1. amorphous Co36Fe33P13Zr18: ML-r2SCAN (remark: a learned potential made the glass; the modulus is about 15% above a fully relaxed glass's) Young's modulus (Y) 140 GPa
2. amorphous Al62Nb26Si12 oxide: ML-r2SCAN+rVV10 (remark: a learned potential made the glass) Young's modulus (Y) 118 GPa
3. a-S0.34Se0.32Sb0.25Ga0.09: ML-r2SCAN+rVV10 (remark: a learned potential made the glass) Young's modulus (Y) 22.2 GPa
4. a-S0.35Se0.29Ge0.19Ga0.17: ML-r2SCAN+rVV10 (remark: a learned potential made the glass) Young's modulus (Y) 25.7 GPa
5. a-Zr0.54P0.46O2.23: ML-r2SCAN+rVV10 (remark: a learned potential made the glass) Young's modulus (Y) 80 GPa
6. a-Mg0.67Hf0.22In0.11O1.28: ML-r2SCAN+rVV10 (remark: a learned potential made the glass) Young's modulus (Y) 131 GPa
7. Ag0.77Sb0.12Ge0.11 amorphous alloy: ML-r2SCAN+rVV10 (remark: a learned potential made the glass) Young's modulus (Y) 51.3 GPa
8. a-Te0.5Ge0.35As0.15: ML-r2SCAN+rVV10 (remark: a learned potential made the glass) Young's modulus (Y) 25.2 GPa
9. amorphous silicon-carbon-nitrogen (79 at.% Si, 11 at.% C and 10 at.% N, 2.342 g/cm3): ML-r2SCAN+rVV10 (remark: a learned potential made the glass) Young's modulus (Y) 132 GPa
10. a-Zn0.49Ga0.35Sn0.16O1.33: ML-r2SCAN+rVV10 (remark: a learned potential made the glass) Young's modulus (Y) 107 GPa
11. amorphous silicon barium aluminum oxynitride (Si0.35Ba0.33Al0.32O0.323N0.791): ML-r2SCAN+rVV10 (remark: a learned potential made the glass) Young's modulus (Y) 95 GPa
12. amorphous Ge6Te94: ML-r2SCAN+rVV10 (remark: a learned potential made the glass) Young's modulus (Y) 19.0 GPa